Estimates for ideal, clean interfaces

With surrogate r2SCAN+rVV10, we obtain for P-31c Ti3O(0001) on R-3m La2GeI2(0001) (remark: this method failed a lab check: work of separation) a work of separation (WoS) of 0.8 J/m^2.
With surrogate r2SCAN+rVV10, we obtain for a Rb2O (111)/cubic ZrO2 (111) stack a work of separation (WoS) of 0.4 J/m^2.
With surrogate r2SCAN+rVV10, we obtain for a V6C5 (0001)/CsS (010) stack (remark: this method failed a lab check: work of separation) a work of separation (WoS) of 1.5 J/m^2.
With surrogate r2SCAN+rVV10, we obtain for an YIr2 (111)/Na2O (111) stack (remark: this method failed a lab check: work of separation) a work of separation (WoS) of 1.2 J/m^2.
Calculations on P63mc MoN(10-10) on P-3m1 Ti2O(01-11) with surrogate r2SCAN+rVV10 yield a work of separation (WoS) of 4.2 J/m^2.
With surrogate r2SCAN+rVV10, we obtain for an ErMg (100)/AlSb (100) stack (remark: this method failed a lab check: work of separation) a work of separation (WoS) of 2.4 J/m^2.
With surrogate r2SCAN+rVV10, we obtain for a Pb (111)/cubic CdSe (110) stack (remark: this method failed a lab check: work of separation) a work of separation (WoS) of 0.5 J/m^2.
Calculations on a NiAs (10-11)/Li3Sb (111) stack with surrogate r2SCAN+rVV10 (remark: this method failed a lab check: work of separation) yield a work of separation (WoS) of 1.3 J/m^2.